Estimates, from a fitted model

For each compound: ML-estimated band gap [electron volts]; ML-estimated highest phonon frequency [wavenumbers]; ML-estimated volume per atom [Å³]
AgYSrS3, 2.7 280 22.8
Bi2Sn2O7, 2.8 730 13.36
CuAl0.91In0.09O2, 3.3 790 10.51
Ge3Sb4O12, 4.1 860 15.29
Cu3Na2P4O12F4, 3.1 1300 12.57
GePrCuS3, 1.9 350 20.8
Cs2As2PdS6, 1.7 450 28.9
Zn3GeBr2, 2.4 260 25.1
K0.85Rb0.15Li3PbO4, 2.7 640 12.60
AlAs0.46Sb0.54, 1.7 370 25.8
FeBa2O3F, 2.4 620 16.15
Cd3PSe4I, 2.3 370 27.6
MnYSbO6, 2.3 710 12.05
ReRb2Br6, 2.0 240 32.5
Hg0.8In2.1Ag0.1Te3.95Pd0.05, 0.77 190 34.1
Mg2Tm3Sb3O14, 4.6 830 11.76
Cs2HgTe2H4O2, 1.9 2100 23.5
K2Ni2Cr3O12, 1.6 950 14.45
HgRb2GeSe4, 2.2 290 30.0
BeAs2, 1.2 540 19.03
F-43m Mg0.2Hg0.8Te, 0.27 240 33.3
ZnCsI3, 4.0 190 42.7
Sr10Ge16Y6O51, 4.9 870 14.16
ZnHo2Se6, 1.4 240 23.2